Machine-learning estimates, not calculations

Formula, Case, Functional, E_b (energy cost of separating the pair) for E_F = E_v + E_g/2 [eV]
m-hafnium dioxide, Ca_{Hf}-Coᵢ, ML-predicted HSE, 1.37